{"formula": "BaNbSb2PdRh", "sg": "P63/mmc", "xc": "ML-r²SCAN+rVV10", "bulk modulus (K) [GPa]": 91}
{"formula": "BaLaPd2As2", "sg": "P-3m1", "xc": "ML-DFT (r2SCAN)", "bulk modulus (K) [GPa]": 78}
{"formula": "Ta3Cr3Sn2O16", "sg": "Cm", "xc": "ML-r²SCAN+U", "bulk modulus (K) [GPa]": 169}
{"formula": "Ba2Pd4SnSi", "sg": "P-3m1", "xc": "ML-DFT (r2SCAN)", "bulk modulus (K) [GPa]": 63}
{"formula": "YRuPO", "sg": "P4/nmm", "xc": "ML-DFT (r2SCAN)", "bulk modulus (K) [GPa]": 116}
{"formula": "LaHfPdRh", "sg": "Fmmm", "xc": "ML-DFT (r2SCAN)", "bulk modulus (K) [GPa]": 107}
{"formula": "Sr2CoRu3", "sg": "R-3m", "xc": "ML-DFT (r2SCAN)", "bulk modulus (K) [GPa]": 96}
{"formula": "La2NiCu4Si3", "sg": "P-4m2", "xc": "ML-DFT (r2SCAN)", "bulk modulus (K) [GPa]": 112}
{"formula": "BaMnZn2Si2", "sg": "P-3m1", "xc": "ML-DFT (r2SCAN)", "bulk modulus (K) [GPa]": 63}
{"formula": "Ti5Al4", "sg": "P63/mcm", "xc": "ML-DFT (r2SCAN)", "bulk modulus (K) [GPa]": 113}
{"formula": "NiCu3Al4", "sg": "Im-3m", "xc": "ML-DFT (r2SCAN)", "bulk modulus (K) [GPa]": 147}
{"formula": "VCrCu6", "sg": "P-4m2", "xc": "ML-DFT (r2SCAN)", "bulk modulus (K) [GPa]": 150}